ML-r2SCAN+rVV10 predicts that Cmcm V2B3(010) on P-3m1 PtS2(0001) (remark: this method failed a lab check) has an interfacial work of separation of 2.71 J/m2.